ML estimates (not first-principles results)

Calculations on PrMgAsO (space group #166) (for T = 300 K) with ML-r2SCAN yield a heat-capacity-weighted anharmonic linewidth-to-frequency ratio in percent of 1.65. Calculations on C2/c Y2SiO5(10-1) on P-4m2 AlGaAs2(100) [zincblende (110)] with ML-r2SCAN+rVV10 yield an interfacial dipole shift of -1.13 eV. Calculations on Mg3RhAl (space group #63) with ML-r2SCAN (remark: probably metallic, and in good metals electrons carry most of the heat) yield a minimum lattice thermal conductivity of 1.00 W/m·K. With ML-r2SCAN+rVV10, we obtain for Rb2HfCl5F (space group #107) a hole mass parallel to the c-axis of 2.45 m_e. Calculations on Sc6Sn3P2Te (space group #10) with ML-r2SCAN yield an absorption cross section per unit volume of a small sphere in water from 400 to 700 nm of 15.6 μm²/μm³. Calculations on Bi(IO3)(OH) (space group Pnma) with ML-r2SCAN+rVV10 yield a Debye characteristic temperature from the first moment of the phonon spectrum of 966 K. Calculations on Zn2CaSn2 (space group #12) with ML-r2SCAN (remark: probably metallic, and in good metals electrons carry most of the heat) yield a minimum lattice thermal conductivity of 0.565 W/m·K. With ML-HSE06+SOC, we obtain for the interface of In0.5625Al0.125Ga0.3125P with GaAsSb (Sb fraction 0.4375) (substrate: In0.375Al0.625As(001)) an estimated band gap Eg of the second layer of 0.79 eV. Calculations on BrPd5Sn (space group #123) with ML-r2SCAN yield a smallest principal Drude plasma energy ħω_p of 3.39 eV. With ML-PBEsol, we obtain for KYHfO4 (space group P-421m) a Young's modulus of 118 GPa. With ML-r2SCAN, we obtain for Sr3Ir2O6 (space group #15) a vibrational contribution to the free energy at 298 K of 21 meV/atom. Calculations on F on O's site in La3AlO6 (space group Cmc21) (in the growth that favours it most) with ML-r2SCAN with HSE06 band edges (remark: further charges may be stable) yield an E_form at the VBM (q = -1) of 6.67 eV. With ML-r2SCAN+rVV10, we obtain for YCuTe2 (space group #14) a phonon cutoff frequency of 198 cm⁻¹. With ML-r2SCAN, we obtain for Ba10Ca15In3Si6Pd3 (space group I4mm) an average interband contribution to Im(ε) in the 800–2500 nm range of 19.4. Calculations on substitutional O on the As site (O_As) in Sr3As4 (space group #43) with ML-DD-RSH-CAM (remark: further charges may be stable) yield a transition level ε(+/0) measured down from the CBM of 0.76 eV. Calculations on SrAuIn3 (space group #107) with ML-r2SCAN yield a −Re(ε)/Im(ε) at a wavelength of 633 nm of 0.35.